Neural-network predictions for materials that may not exist (not simulated directly).

Calculations on Ag2CoFeS4O16 in No. 9 with ML-r2SCAN+U and HSE06 yield a highest polar LO phonon frequency of 1316 cm⁻¹.
Calculations on W4LuGdK2O16 in No. 14 with ML-r2SCAN and HSE06 yield a highest polar LO phonon frequency of 968 cm⁻¹.
Calculations on Be2GeO4 in No. 148 with ML-r2SCAN yield a highest polar LO phonon frequency of 1032 cm⁻¹.
Calculations on Nb2MoGeO6 in P1 with ML-r2SCAN+U and HSE06 yield a highest polar LO phonon frequency of 741 cm⁻¹.
With ML-r2SCAN, we obtain for Ca4H6O in P42/nmc a highest polar LO phonon frequency of 1191 cm⁻¹.
Calculations on CaBa2SbAs in No. 36 with ML-r2SCAN and r2SCAN+rVV10 yield a highest polar LO phonon frequency of 225 cm⁻¹.
Calculations on Si7S4 in No. 121 with ML-r2SCAN yield a highest polar LO phonon frequency of 556 cm⁻¹.
Calculations on NaSrB3H12 in No. 33 with ML-r2SCAN yield a highest polar LO phonon frequency of 2684 cm⁻¹.